Estimates for ideal, clean interfaces

RuSe2 (100)/BaSnO3 (100) junction by ML-predicted r²SCAN+rVV10 => interfacial work of separation 0.79 J m-2
Pm-3m TmAu(100) on Fm-3m TaN(100) by ML-predicted r²SCAN+rVV10 => interfacial work of separation 2.56 J m-2
ZnO (0001)B/Ag2BaS2 (0001) junction by ML-predicted r²SCAN+rVV10 => interfacial work of separation 1.18 J m-2
NiSi2 (111)/K3Sb (0001) junction by ML-predicted r²SCAN+rVV10 (remark: this method failed a lab check: work of separation) => interfacial work of separation 0.85 J m-2
Pa-3 FeS2(100) on P42/nmc HfO2(100) by ML-predicted r²SCAN+rVV10 => interfacial work of separation 0.56 J m-2
CoGa (110)/PbClF (001) junction by ML-predicted r²SCAN+rVV10 (remark: this method failed a lab check: work of separation) => interfacial work of separation 0.4 J m-2
Nb (110)/AgAlTe2 (110) junction by ML-predicted r²SCAN+rVV10 (remark: this method failed a lab check: work of separation) => interfacial work of separation 2.09 J m-2
Cu3Au (110)/VRh3 (111) junction by ML-predicted r²SCAN+rVV10 => interfacial work of separation 3.47 J m-2
Ir (100)/Cs2S (001) junction by ML-predicted r²SCAN+rVV10 (remark: this method failed a lab check: work of separation) => interfacial work of separation 1.45 J m-2
ZrB2 (10-11)/K2S (110) junction by ML-predicted r²SCAN+rVV10 (remark: this method failed a lab check: work of separation) => interfacial work of separation 0.89 J m-2
rutile-structured SiO2 (100) covered by Mg (0001) by ML-predicted r²SCAN+rVV10 (remark: this method failed a lab check: a work of adhesion's change between two substrates) => interfacial work of separation 0.47 J m-2
YCu5 (11-21)/CaAgAs (10-10) junction by ML-predicted r²SCAN+rVV10 (remark: this method failed a lab check: work of separation) => interfacial work of separation 2.22 J m-2
VRh3 (111)/CdBr2 (0001) [4H polytype] junction by ML-predicted r²SCAN+rVV10 (remark: this method failed a lab check: work of separation) => interfacial work of separation 0.47 J m-2
Fm-3m KBr(110) on Pnma MoO3(100) by ML-predicted r²SCAN+rVV10 => interfacial work of separation 0.2 J m-2
CuGaTe2 (110)/RbLuS2 (10-14) junction by ML-predicted r²SCAN+rVV10 => interfacial work of separation 0.46 J m-2
TbZn (100)/tetragonal MoO2 (001) junction by ML-predicted r²SCAN+rVV10 => interfacial work of separation 4.04 J m-2
YPO4 (100)/SrZn2P2 (0001) junction by ML-predicted r²SCAN+rVV10 => interfacial work of separation 0.59 J m-2
CuAu (001)/RbTmS2 (10-14) junction by ML-predicted r²SCAN+rVV10 (remark: this method failed a lab check: work of separation) => interfacial work of separation 1.41 J m-2
YPd3 (100)/Ti5Al2C3 (0001) junction by ML-predicted r²SCAN+rVV10 => interfacial work of separation 4.59 J m-2
SrTl (100)/cubic CuI (100) junction by ML-predicted r²SCAN+rVV10 (remark: this method failed a lab check: work of separation) => interfacial work of separation 1.14 J m-2
P4/mmm TaRu(101) on I4/m Ti5Se4(110) by ML-predicted r²SCAN+rVV10 => interfacial work of separation 2 J m-2
Sr2GeSe4 (010)/LiTa3O8 (110) junction by ML-predicted r²SCAN+rVV10 => interfacial work of separation 0.63 J m-2
Nb3Sn (100)/ZnV2O6 (201) junction by ML-predicted r²SCAN+rVV10 (remark: this method failed a lab check: work of separation) => interfacial work of separation 2.86 J m-2
Ti6O (0001)/MgTe (10-10) junction by ML-predicted r²SCAN+rVV10 (remark: this method failed a lab check: work of separation) => interfacial work of separation 1.61 J m-2